Machine-learning estimates, not calculations

surrogate r2SCAN+rVV10 predicts that TaNi<sub>3</sub>(010) on a TiSe(10-10) substrate has a work of separation (WoS) of 3.03 J/m^2.
surrogate r2SCAN+rVV10 gives Li(110) on a trigonal SiO<sub>2</sub>(10-11) substrate (remark: this method failed a lab check: work of separation) a work of separation (WoS) of 3.17 J/m^2.
surrogate r2SCAN+rVV10 gives C2/m NbAs2(20-1) on Fm-3m La(100) a work of separation (WoS) of 3.07 J/m^2.
surrogate r2SCAN+rVV10 predicts that Pt<sub>3</sub>Te<sub>4</sub>(0001) on a Ta<sub>2</sub>AlC(0001) substrate has a work of separation (WoS) of 2.32 J/m^2.
surrogate r2SCAN+rVV10 predicts that SrPd<sub>2</sub>(111) on a GdScO<sub>3</sub>(110) substrate (remark: this method failed a lab check: work of separation) has a work of separation (WoS) of 1.64 J/m^2.
surrogate r2SCAN+rVV10 predicts that P42/mnm MoO2(001) on I4/mmm TiAl3(101) has a work of separation (WoS) of 3.52 J/m^2.
surrogate r2SCAN+rVV10 predicts that Cr<sub>2</sub>AlC(0001) on a HfGe<sub>2</sub>(021) substrate has a work of separation (WoS) of 3.88 J/m^2.
surrogate r2SCAN+rVV10 gives AlN(10-10) on a Cu<sub>2</sub>CdSiS<sub>4</sub>(010) substrate a work of separation (WoS) of 0.85 J/m^2.
surrogate r2SCAN+rVV10 gives Pm-3n Nb3Au(100) on Fd-3m YIr2(110) a work of separation (WoS) of 4.8 J/m^2.
surrogate r2SCAN+rVV10 predicts that P4/mbm V3B2(100) on Fm-3m CsF(110) (remark: this method failed a lab check: work of separation) has a work of separation (WoS) of 0.76 J/m^2.
surrogate r2SCAN+rVV10 predicts that LuIr<sub>2</sub>(100) on a ZrSi(010) substrate has a work of separation (WoS) of 4.36 J/m^2.
surrogate r2SCAN+rVV10 gives NiGe(001) on a ZrMo<sub>2</sub>(100) substrate a work of separation (WoS) of 4.26 J/m^2.
surrogate r2SCAN+rVV10 gives VNi<sub>3</sub>(001) on a CdSiAs<sub>2</sub>(110) substrate (remark: this method failed a lab check: work of separation) a work of separation (WoS) of 2.88 J/m^2.
surrogate r2SCAN+rVV10 gives BiO<sub>2</sub>(100) on an InGaP<sub>2</sub>(112) [zincblende (110)] substrate a work of separation (WoS) of 0.68 J/m^2.
surrogate r2SCAN+rVV10 gives Pm-3m LaB6(111) on P63/mmc WSe2(0001) (remark: this method failed a lab check: work of separation) a work of separation (WoS) of 0.44 J/m^2.
surrogate r2SCAN+rVV10 gives Ba<sub>3</sub>MgNb<sub>2</sub>O<sub>9</sub>(01-11) on a PtAs<sub>2</sub>(110) substrate a work of separation (WoS) of 0.8 J/m^2.